Approximate values: calculated results with some random noise added.

Approximate HSE predicts the transition level above valence band (-1/-2) for N replacing O paired with N replacing O (N_O–N_O) in rutile SnO2 (#136) to be 3.3 eV.
The approximate r2SCAN+rVV10 with HSE06 band edges data give the electron barrier for 1L-MoS2 supported on ZrSiSe (remark: this method failed a lab check: a barrier's change between two contacts, against spectra) as about 0.74 eV.
Entry for Co interstitial migration in monoclinic Al2O3 (#12, θ-phase, charge state 0, unpaired electrons: 1): approximate r²SCAN migration barrier (along [0 1 0]) = about 0.0 eV.
The approximate r²SCAN result for the segregation energy at the deepest site of Ta with Y in solid solution (400 K) is about -1.6 eV.
What does approximate r²SCAN give for the upper bound on the migration barrier (within the (1 0 0) plane) of As migration by the interstitial mechanism in Ga2O3 (C2/m, β-phase, charge +3)? 0.80 eV.
